Approximate values from a learned model for possibly hypothetical materials.

crystal & symmetry & theory & absorption cross section per unit volume of a small sphere in water from 400 to 700 nm [μm²/μm³] \\
\hline
AlIrTi & Cmcm, orthorhombic & ML-r²SCAN & 13 \\